Formula, Space group, System, Functional, Remark, Result
MgBeCo2CuAgO6, P2, -, ML-r²SCAN+U and HSE06, -, ion-clamped dielectric constant 5.3
Os (0001)–ML PdSe2 interface, -, -, ML-r²SCAN+rVV10 with HSE06 band edges, this method failed a lab check, electron barrier height 1.1 eV
amorphous Ge10Ga4Se86, -, -, ML-r²SCAN+D3, a learned potential made the glass, ΔEf -0.1 eV/atom
Sm2Ti2O5S2, I4/mmm, sulfur-site fluorine (FS), ML-r²SCAN with HSE06 band edges, further charges may be stable; 4f levels left out, (+/0) charge transition level above the VBM 2.0 eV
In0.6875Ga0.3125P/In0.625Al0.125Ga0.25As on Ge(110), -, -, ML-HSE06+SOC, this method failed a lab check, conduction band offset Ec(In0.625Al0.125Ga0.25As) − Ec(In0.6875Ga0.3125P) -0.3 eV
Cu2AlBS4, I-4, "copper-site magnesium (MgCu), in the growth that favours it most", ML-r²SCAN with HSE06 band edges, further charges may be stable, defect formation energy E^f for a mid-gap Fermi level 1.5 eV
Ca2YAgSe4, P-1, -, ML-r²SCAN+rVV10, without LO-TO splitting, highest Γ-point phonon frequency 230 cm⁻¹
Al3Ga3Sb2C6O21, P-1, -, ML-r²SCAN+U+rVV10, -, heat of formation -2.0 eV/atom
Hf6Ti2C3S10, P-3m1, -, ML-r2SCAN, -, heat of formation -1.5 eV/atom
omega-hafnium, -, dilute limit of Ge doping, ML-r2SCAN, -, heat of solution ΔH_sol from the pure element -0.6 eV
MgTe2 (100) [Pa-3]/Cs2P3 (001) [Fmmm], -, -, ML-r²SCAN+rVV10 with HSE06 band edges, -, valence band offset Ev(MgTe2) − Ev(Cs2P3) -1.2 eV
LaInAsO(01-12), R-3m, from the bulk band edges, ML-HSE06, -, ionization potential 4.0 eV
Ag (100)–ML antimonene interface, -, -, ML-r²SCAN+rVV10 with HSE06 band edges, this method failed a lab check, electron barrier height 0.6 eV
largely disordered TaHf on amorphous SiO2, -, -, ML-r2SCAN, a learned potential made the glass, rigid work of separation 3.5 J/m2
BaTi2O5, Pnma, Zn on Ti's site, ML-r²SCAN with HSE06 band edges, further charges may be stable, (0/−) charge transition level above the VBM 1.5 eV
potassium dihydrogen vanadate, P2_1, -, ML-r²SCAN+D4, -, incompressibility 27 GPa
Ce4GaBr6, Pbam, -, ML-r²SCAN+rVV10, -, heat of formation -1.8 eV/atom
Y2Mo3O12, C2/c, -, ML-r²SCAN+U+rVV10, -, avg. mh* 6 m₀
amorphous C78W22 (2.279 g/cm3), -, -, ML-r²SCAN+rVV10, a learned potential made the glass, energy of formation 0.5 eV/atom
amorphous 52.4PbO–28.6TeO2–12.5Na2O–6.5La2O3 (mol%), -, -, ML-r²SCAN+rVV10, a learned potential made the glass, Young's modulus (Y) 33 GPa
MgLaSb2(0 0 1), P2_1/c, -, ML-r²SCAN+rVV10, -, WF 3.9 eV
Y3Ga6BO15, Ia-3d, -, "ML-r²SCAN, without spin-orbit coupling, over all directions", -, effective mass of electrons 0.4 m₀
amorphous Si0.89Ti0.11O1.24N0.507, -, -, ML-HSE06, a learned potential made the glass, estimated bandgap with tail states 3.2 eV
Sc3Ge2SbTe8, Cm, -, ML-r²SCAN+rVV10, -, estimated band gap 0.8 eV